KNbO$_{3}$–Sr$_{0.5}$Ca$_{0.5}$ZrO$_{3}$ heterointerface on SrTiO$_{3}$(001) by an ML model of a dielectric-dependent hybrid + spin-orbit coupling (remark: this method failed a lab check) → band offset CBM(second layer) − CBM(first layer) 2.7 eV
β-Al$_{0.25}$In$_{0.25}$Ga$_{1.5}$O$_{3}$–β-Al$_{1.25}$In$_{0.5}$Ga$_{0.25}$O$_{3}$ heterointerface on β-In$_{0.5}$Ga$_{1.5}$O$_{3}$($\bar{2}$01) by an ML model of a dielectric-dependent hybrid + spin-orbit coupling (remark: this method failed a lab check) → band offset CBM(second layer) − CBM(first layer) 0.6 eV
KTa0.5Sb0.5O3/Ca0.5Pb0.5ZrO3 on La0.5Y0.5Al0.25Sc0.75O3(001) by an ML model of a dielectric-dependent hybrid + spin-orbit coupling (remark: this method failed a lab check) → band offset CBM(second layer) − CBM(first layer) 0.7 eV
BaTiO$_{3}$–Ca$_{0.5}$Pb$_{0.5}$Hf$_{0.5}$Ti$_{0.5}$O$_{3}$ heterointerface on NdScO$_{3}$(001) by an ML model of a dielectric-dependent hybrid + spin-orbit coupling (remark: this method failed a lab check) → band offset CBM(second layer) − CBM(first layer) 0.9 eV
PbZr$_{0.75}$Ti$_{0.25}$O$_{3}$–BaZr$_{0.75}$Hf$_{0.25}$O$_{3}$ heterointerface on PbZr$_{0.5}$Ti$_{0.5}$O$_{3}$(001) by an ML model of a dielectric-dependent hybrid + spin-orbit coupling (remark: this method failed a lab check) → band offset CBM(second layer) − CBM(first layer) 0.9 eV
K0.5Na0.5TaO3/KTaO3 on SrTiO3(001) by an ML model of a dielectric-dependent hybrid + spin-orbit coupling (remark: this method failed a lab check) → band offset CBM(second layer) − CBM(first layer) -0.2 eV
LaScO3/La0.5Bi0.5Al0.25Sc0.75O3 on K0.5Ag0.5TaO3(001) by an ML model of a dielectric-dependent hybrid + spin-orbit coupling (remark: this method failed a lab check) → band offset CBM(second layer) − CBM(first layer) -1.6 eV
KTaO3/SrSnO3 on SrHfO3(001) by an ML model of a dielectric-dependent hybrid + spin-orbit coupling (remark: this method failed a lab check) → band offset CBM(second layer) − CBM(first layer) 0.0 eV
β-Al$_{0.5}$In$_{0.25}$Ga$_{1.25}$O$_{3}$–β-Al$_{1.5}$In$_{0.25}$Ga$_{0.25}$O$_{3}$ heterointerface on β-Ga$_{2}$O$_{3}$(010) by an ML model of a dielectric-dependent hybrid + spin-orbit coupling (remark: this method failed a lab check) → band offset CBM(second layer) − CBM(first layer) 0.7 eV
BiSc₀.₂₅Al₀.₇₅O₃/LaY₀.₂₅Al₀.₇₅O₃ interface (substrate: SrTiO₃(001)) by an ML model of a dielectric-dependent hybrid + spin-orbit coupling (remark: this method failed a lab check) → band offset CBM(second layer) − CBM(first layer) 2.4 eV
SrSnO$_{3}$–NaTaO$_{3}$ heterointerface on SrTiO$_{3}$(001) by an ML model of a dielectric-dependent hybrid + spin-orbit coupling (remark: this method failed a lab check) → band offset CBM(second layer) − CBM(first layer) 0.0 eV
Ca$_{0.5}$Pb$_{0.5}$Hf$_{0.25}$Sn$_{0.75}$O$_{3}$–Ba$_{0.5}$Pb$_{0.5}$TiO$_{3}$ heterointerface on SrTiO$_{3}$(001) by an ML model of a dielectric-dependent hybrid + spin-orbit coupling (remark: this method failed a lab check) → band offset CBM(second layer) − CBM(first layer) -1.6 eV
LaInO$_{3}$–SrZr$_{0.75}$Ti$_{0.25}$O$_{3}$ heterointerface on KTa$_{0.5}$Nb$_{0.5}$O$_{3}$(001) by an ML model of a dielectric-dependent hybrid + spin-orbit coupling (remark: this method failed a lab check) → band offset CBM(second layer) − CBM(first layer) -0.6 eV
β-Al$_{1.25}$In$_{0.25}$Ga$_{0.5}$O$_{3}$–β-Al$_{1.5}$Ga$_{0.5}$O$_{3}$ heterointerface on β-Al$_{1.5}$In$_{0.5}$O$_{3}$(010) by an ML model of a dielectric-dependent hybrid + spin-orbit coupling (remark: this method failed a lab check) → band offset CBM(second layer) − CBM(first layer) 0.8 eV
NaTa0.5Sb0.5O3/NaNbO3 on NaTa0.5Sb0.5O3(001) by an ML model of a dielectric-dependent hybrid + spin-orbit coupling (remark: this method failed a lab check) → band offset CBM(second layer) − CBM(first layer) -1.5 eV
β-Ga2O3/β-Al1.5Ga0.5O3 on β-Ga2O3(−201) by an ML model of a dielectric-dependent hybrid + spin-orbit coupling (remark: this method failed a lab check) → band offset CBM(second layer) − CBM(first layer) 1.2 eV
CaHfO$_{3}$–SrGeO$_{3}$ heterointerface on AgTa$_{0.25}$Nb$_{0.75}$O$_{3}$(001) by an ML model of a dielectric-dependent hybrid + spin-orbit coupling (remark: this method failed a lab check) → band offset CBM(second layer) − CBM(first layer) -4.0 eV
BaTiO$_{3}$–SrHf$_{0.25}$Sn$_{0.75}$O$_{3}$ heterointerface on Ba$_{0.5}$Pb$_{0.5}$Hf$_{0.25}$Sn$_{0.75}$O$_{3}$(001) by an ML model of a dielectric-dependent hybrid + spin-orbit coupling (remark: this method failed a lab check) → band offset CBM(second layer) − CBM(first layer) 1.2 eV
LaScO$_{3}$–PbSnO$_{3}$ heterointerface on KTaO$_{3}$(001) by an ML model of a dielectric-dependent hybrid + spin-orbit coupling (remark: this method failed a lab check) → band offset CBM(second layer) − CBM(first layer) -2.6 eV
AgTaO$_{3}$–Ba$_{0.5}$Pb$_{0.5}$Sn$_{0.25}$Ti$_{0.75}$O$_{3}$ heterointerface on SrTiO$_{3}$(001) by an ML model of a dielectric-dependent hybrid + spin-orbit coupling (remark: this method failed a lab check) → band offset CBM(second layer) − CBM(first layer) -0.4 eV
KSbO3/Ba0.5Pb0.5TiO3 on SrTiO3(001) by an ML model of a dielectric-dependent hybrid + spin-orbit coupling (remark: this method failed a lab check) → band offset CBM(second layer) − CBM(first layer) 2.4 eV
LaInO$_{3}$–AgNbO$_{3}$ heterointerface on NdScO$_{3}$(001) by an ML model of a dielectric-dependent hybrid + spin-orbit coupling (remark: this method failed a lab check) → band offset CBM(second layer) − CBM(first layer) -2.1 eV
Ba$_{0.5}$Sr$_{0.5}$Hf$_{0.25}$Sn$_{0.75}$O$_{3}$–CaSnO$_{3}$ heterointerface on BaTiO$_{3}$(001) by an ML model of a dielectric-dependent hybrid + spin-orbit coupling (remark: this method failed a lab check) → band offset CBM(second layer) − CBM(first layer) -0.5 eV
Y0.5Bi0.5GaO3/AgTa0.25Sb0.75O3 on KTa0.25Nb0.75O3(001) by an ML model of a dielectric-dependent hybrid + spin-orbit coupling (remark: this method failed a lab check) → band offset CBM(second layer) − CBM(first layer) -2.5 eV